1. Rh (001) on C54-structured TiSi2 (111): ML-r²SCAN+rVV10 (remark: this method failed a lab check) W_sep 5.00 J/m2